Machine-learning estimates, not calculations

Pnma HfSi(210) on Pm-3n Cr3Si(100)
functional: ML-estimated r2SCAN+rVV10
work of interfacial separation: 3.47 J m⁻²

α-ZnAl2S4 (111)/zircon-type CaCrO4 (100) stack
functional: ML-estimated r2SCAN+rVV10
work of interfacial separation: 0.83 J m⁻²

delafossite PtCoO2 (01-12)/B2 YbIn (110) stack
functional: ML-estimated r2SCAN+rVV10
work of interfacial separation: 2.53 J m⁻²

cubic TaIr3 (111)/cubic ScPt3 (111) stack
functional: ML-estimated r2SCAN+rVV10
work of interfacial separation: 5.46 J m⁻²

monoclinic HfZrO4 (102) [ferroelectric hafnia (210)]/monoclinic ScTaO4 (110) stack
functional: ML-estimated r2SCAN+rVV10
work of interfacial separation: 1.3 J m⁻²

tetragonal NbPd3 (101)/tetragonal SnO2 (100) stack
functional: ML-estimated r2SCAN+rVV10
remark: this method failed a lab check: work of separation
work of interfacial separation: 3.49 J m⁻²

loellingite FeAs2 (010)/rhombohedral CdCN2 (01-12) stack
functional: ML-estimated r2SCAN+rVV10
work of interfacial separation: 0.75 J m⁻²

Im-3m Cs(110) on Fd-3m YNi2(110)
functional: ML-estimated r2SCAN+rVV10
work of interfacial separation: 0.78 J m⁻²

cubic Cu3Au (100)/monoclinic TaSb2 (10-1) stack
functional: ML-estimated r2SCAN+rVV10
work of interfacial separation: 2.01 J m⁻²

α-Al (110)/full-Heusler Co2FeAl (100) stack
functional: ML-estimated r2SCAN+rVV10
work of interfacial separation: 4.64 J m⁻²

tetragonal MoSi2 (101)/hexagonal LiO (0001) stack
functional: ML-estimated r2SCAN+rVV10
remark: this method failed a lab check: work of separation
work of interfacial separation: 1.14 J m⁻²

cubic MgAg (100)/cubic NaF (100) stack
functional: ML-estimated r2SCAN+rVV10
remark: this method failed a lab check: work of separation
work of interfacial separation: 0.87 J m⁻²

P-3m1 Ag2F(10-10) on Cmcm HfGe2(010)
functional: ML-estimated r2SCAN+rVV10
work of interfacial separation: 2.44 J m⁻²

P21/m TaSe3(001) on Fm-3m Pd(100)
functional: ML-estimated r2SCAN+rVV10
work of interfacial separation: 1.9 J m⁻²

Cu3Au-type NbIr3 (110)/CsCl-type ErMg (110) stack
functional: ML-estimated r2SCAN+rVV10
work of interfacial separation: 4.9 J m⁻²

CsCl-type TiTc (111)/rhombohedral Ga2O3 (0001) stack
functional: ML-estimated r2SCAN+rVV10
remark: this method failed a lab check: work of separation
work of interfacial separation: 2.86 J m⁻²

trigonal CaZn2As2 (10-11)/cubic NaBr (100) stack
functional: ML-estimated r2SCAN+rVV10
work of interfacial separation: 0.39 J m⁻²

tetragonal CuGaSe2 (101)/monazite-type LaVO4 (010) stack
functional: ML-estimated r2SCAN+rVV10
work of interfacial separation: 0.43 J m⁻²

trigonal GaPO4 (0001)/orthorhombic CaBr2 (110) stack
functional: ML-estimated r2SCAN+rVV10
work of interfacial separation: 0.7 J m⁻²

I41/amd TbAsO4(110) on P42/mmc PtS(110)
functional: ML-estimated r2SCAN+rVV10
work of interfacial separation: 0.66 J m⁻²

cubic LaZn (111)/cubic Ir (111) stack
functional: ML-estimated r2SCAN+rVV10
work of interfacial separation: 3.62 J m⁻²

antifluorite Rh2P (110)/β-ZrMo2O8 (001) stack
functional: ML-estimated r2SCAN+rVV10
remark: this method failed a lab check: work of separation
work of interfacial separation: 0.92 J m⁻²

rhombohedral CdCl2 (0001)/rhombohedral NaTmS2 (0001) stack
functional: ML-estimated r2SCAN+rVV10
work of interfacial separation: 0.3 J m⁻²

cubic GaP (111)B/hexagonal BN (0001) stack
functional: ML-estimated r2SCAN+rVV10
work of interfacial separation: 0.37 J m⁻²

Nb(110) on CeO2(110) (fluorite structure)
functional: ML-estimated r2SCAN+rVV10
remark: this method failed a lab check: a work of adhesion's change between two substrates
work of separation (WoS): 2.81 J m⁻²

orthorhombic CoGe2 (201)/trigonal GeO2 (10-10) stack
functional: ML-estimated r2SCAN+rVV10
remark: this method failed a lab check: work of separation
work of interfacial separation: 2 J m⁻²

cubic FeSi (110)/cubic BeSe (110) stack
functional: ML-estimated r2SCAN+rVV10
work of interfacial separation: 0.91 J m⁻²

orthorhombic CrB (111)/hexagonal ScTe (10-10) stack
functional: ML-estimated r2SCAN+rVV10
work of interfacial separation: 1.33 J m⁻²

Pm-3n Mo3Si(100) on Pm-3m LaSn3(100)
functional: ML-estimated r2SCAN+rVV10
work of interfacial separation: 3.47 J m⁻²

cubic ScPt3 (100)/monoclinic TiO (20-1) stack
functional: ML-estimated r2SCAN+rVV10
work of interfacial separation: 3.69 J m⁻²

hexagonal YCu5 (0001)/hexagonal WN (10-10) stack
functional: ML-estimated r2SCAN+rVV10
work of interfacial separation: 2.59 J m⁻²

TaN (10-10) (P-6m2)/cubic TiW (100) [bcc (100)] stack
functional: ML-estimated r2SCAN+rVV10
work of interfacial separation: 3.5 J m⁻²